Surrogate-model predictions

Compound	Space group	System	Method	Binding energy (positive if they attract) (As_Hf(-3) + W_Hf(-3) → As_Hf–W_Hf(-6)) [eV]
HfO2	Pca21	As on the Hf site paired with W at a Hf site	estimated HSE06	-0.54